Surrogate-model predictions

Compound & Theory & Remark & Result \\
\hline
cubic Si(100) grown on tetragonal CuGaSe$_{2}$(101) & ML-r²SCAN+rVV10 & - & work of separation (WoS) 1.36 J/m² \\
Na(110) on LaPO4(010) (monazite structure) & ML-r²SCAN+rVV10 & this method failed a lab check: a work of adhesion's change between two substrates & interfacial cleavage energy 0.49 J/m² \\
P-3m1 PtSe2(0001) on R-3m KLuS2(10-14) & ML-r²SCAN+rVV10 & this method failed a lab check: work of separation & work of separation (WoS) 0.39 J/m² \\
Pm-3m YPt3(110) on P63/mmc PtSn(10-11) & ML-r²SCAN+rVV10 & - & work of separation (WoS) 3.27 J/m² \\
Fm-3m ThSe(100) on F-43m GaAs(110) & ML-r²SCAN+rVV10 & this method failed a lab check: work of separation & work of separation (WoS) 1.2 J/m² \\
Ni(001) in contact with Al-terminated Ti$_{3}$AlC$_{2}$(0001) & ML-r²SCAN+rVV10 & this method has passed no lab check, and failed one on pairs that react & interfacial cleavage energy 4.55 J/m² \\
Au(001) in contact with YTaO$_{4}$(010) & ML-r²SCAN+rVV10 & this method failed a lab check: a work of adhesion's change between two substrates & interfacial cleavage energy 0.61 J/m² \\
trigonal PtTe$_{2}$(0001) grown on W(111) (Im$\bar{3}$m) & ML-r²SCAN+rVV10 & - & work of separation (WoS) 2.15 J/m² \\
Al(001) in contact with zinc blende-structured BN(110) & ML-r²SCAN+rVV10 & this method failed its lab check & interfacial cleavage energy 1.18 J/m² \\
tetragonal ZrH$_{2}$(101) grown on cubic KZnF$_{3}$(100) & ML-r²SCAN+rVV10 & this method failed a lab check: work of separation & work of separation (WoS) 1.19 J/m² \\
AgMg(110) in contact with C54-structured TiSi$_{2}$(010) & ML-r²SCAN+rVV10 & this method has passed no lab check, and failed one on pairs that react & interfacial cleavage energy 1.99 J/m² \\
cubic AcH$_{2}$(111) grown on monoclinic Pt$_{3}$Si(110) & ML-r²SCAN+rVV10 & - & work of separation (WoS) 2.91 J/m² \\